ML estimates for known or invented materials

We ran ML-r2SCAN+rVV10 shifted to the HSE06 gap on Nb2Sr3Ba3Cs2S12 in P6_3mc and found that its refractive index at 589 nm (across c) is 2.4.